ML-r2SCAN with HSE06 band edges gives the LaB6/AlGaN2(0001) contact (remark: this method failed a lab check) an n-SBH of 0.72 eV.
an ML model of the study of adsorption in HSE06+D4 (starting from r2SCAN's structures) gives ScMgIn(0001) (P63/mmc) an adsorption energy of hydrogen from HSE06 with the D4 dispersion correction of -0.55 eV.
ML-r2SCAN+rVV10 with HSE06 band edges gives the 1L-Bi2Se3/CuZn(110) interface (remark: this method failed a lab check) an n-SBH of -0.81 eV.
ML-DFT (r2SCAN) gives Y2Cr2Ga2Si2GeO10 (P-4) a shear modulus G of 52 GPa.
ML-HSE06 on a learned potential's paths gives diffusion of interstitial sodium in NaInTe2 (I-42d) (ion charge: 1, path: the easiest) a migration barrier E_m of 0.16 eV.
ML-r2SCAN+rVV10 predicts that As and S on each other's sites in AuAsS4 (P-1) (charge: 0) has an energy cost of swapping two nearby atoms of 2.20 eV.
ML-r2SCAN+rVV10 predicts that amorphous Cr99Si1 oxide (remark: a learned potential made the glass) has a tensile modulus of 41.5 GPa.
ML-r2SCAN+rVV10 gives Hf(0001)/NiSi(111) (remark: this method failed a lab check) an interfacial cleavage energy of 4.25 J m⁻².
ML-r2SCAN with HSE06 band edges gives La_Ba in 9R-barium metasilicate (in the growth that favours it most) (remark: further charges may be stable) a midgap formation energy of -0.80 eV.
ML-DFT (r2SCAN) predicts that TlHfAsO6 (P312) has a valence-band hole effective mass of 2.82 m_e.
ML-DFT (r2SCAN) predicts that Y6SnTe2S3 (C2/m) has a shear modulus G of 44.1 GPa.
ML-DFT (r2SCAN) gives YSi on H-terminated diamond(111) an interfacial energy of 0.19 J m⁻².
ML-DFT (r2SCAN) gives CaYCu2O4(105) (I4/mmm) a surface energy per unit area of 1.05 J m⁻².
ML-DFT (r2SCAN) predicts that Ba2GeO4 (I4/mmm) has a r2SCAN-calculated ε_inf of 4.11.
ML-r2SCAN+rVV10 predicts that S8H9N3Pd2 (P-1) has a m_e* of 1.33 m_e.
ML-r2SCAN+rVV10 predicts that C12H21F2IO3S (Pbcn) has a m_e* of 7.0 m_e.